ML estimates (not first-principles results):

| Formula | Symmetry | Functional | Estimated energy gap [eV] |
|---|---|---|---|
| Na3TiSi3Ge2N9 | P1 | ML-HSE06 | 4.23 |